SrSc2Ti3NiS10 (P21) (at 300 K) was studied in ML-DFT-r2SCAN, where its lattice heat diffusivity equals 1.13 mm²/s.